# Values estimated by a neural network for known or invented materials (not simulated directly)

With ML-r2SCAN+U shifted to the HSE06 gap, we obtain for La2ZnCoO6 (space group R-3) an ideal PCE at 0.5 μm absorber thickness (direct transitions only) of 7.6 %.
Calculations on Cs2NaAlO3 (space group P-1) with ML-r2SCAN shifted to the HSE06 gap yield an ideal PCE at 0.5 μm absorber thickness (direct transitions only) of 0.0 %.
With ML-r2SCAN shifted to the HSE06 gap + SOC, we obtain for Na2IrAgH6 (space group P-3m1) an ideal PCE at 0.5 μm absorber thickness (direct transitions only) of 0.9 %.
Calculations on Gd2CrNbO7 (space group Imma) with ML-r2SCAN+U shifted to the HSE06 gap yield an ideal PCE at 0.5 μm absorber thickness (direct transitions only) of 0.5 %.
Calculations on Li2FeAlF6 (space group P2_1/c) with ML-r2SCAN+U shifted to the HSE06 gap yield an ideal PCE at 0.5 μm absorber thickness (direct transitions only) of 0.1 %.
Calculations on Li2FeCr(PO4)2(OH)2 (space group P-1) with ML-r2SCAN+U shifted to the HSE06 gap yield an ideal PCE at 0.5 μm absorber thickness (direct transitions only) of 2.2 %.
With ML-r2SCAN shifted to the HSE06 gap, we obtain for CaLi2SnF8 (space group P2/m) an ideal PCE at 0.5 μm absorber thickness (direct transitions only) of 0.0 %.
Calculations on K3HI2 (space group P-3m1) with ML-r2SCAN+rVV10 shifted to the HSE06 gap yield an ideal PCE at 0.5 μm absorber thickness (direct transitions only) of 0.0 %.
Calculations on Ba9Ca3Ac4Gd8O30 (space group P1) with ML-r2SCAN+U shifted to the HSE06 gap yield an ideal PCE at 0.5 μm absorber thickness (direct transitions only) of 0.0 %.
With ML-r2SCAN shifted to the HSE06 gap, we obtain for LuHf2Pt3Sn2Bi (space group C2221) an ideal PCE at 0.5 μm absorber thickness (direct transitions only) of 17.4 %.
With ML-r2SCAN+U+rVV10 shifted to the HSE06 gap, we obtain for Al2TiCl8 (space group C2) an ideal PCE at 0.5 μm absorber thickness (direct transitions only) of 0.5 %.
Calculations on K2Rb4Pb3F12 (space group Pbam) with ML-r2SCAN shifted to the HSE06 gap yield an ideal PCE at 0.5 μm absorber thickness (direct transitions only) of 0.0 %.
Calculations on KLiPbF6 (space group P-31c) with ML-r2SCAN shifted to the HSE06 gap yield an ideal PCE at 0.5 μm absorber thickness (direct transitions only) of 0.0 %.
Calculations on Ba6Zn7F26 (space group C2/m) with ML-r2SCAN shifted to the HSE06 gap yield an ideal PCE at 0.5 μm absorber thickness (direct transitions only) of 0.0 %.
Calculations on K2AgScAs2 (space group Ibam) with ML-r2SCAN+rVV10 shifted to the HSE06 gap yield an ideal PCE at 0.5 μm absorber thickness (direct transitions only) of 19.9 %.
Calculations on Na3TiTa3O9N (space group P1) with ML-r2SCAN+U shifted to the HSE06 gap yield an ideal PCE at 0.5 μm absorber thickness (direct transitions only) of 16.0 %.